| crystal | functional | remark | result |
|---|---|---|---|
| ML WS2 with an a-Ta0.7Mg0.3O2.05 overlayer | ML-r2SCAN with hybrid band edges | a learned potential made the glass; this method failed a lab check | conduction-band offset ΔEc (Ta0.7Mg0.3O2.05 relative to WS2) 1.25 eV |
| Rb2Se3(010) grown on AgTcO4(001) | ML-r2SCAN+rVV10 | this method failed a lab check | work per unit area to separate the interface into two free surfaces 0.62 J m-2 |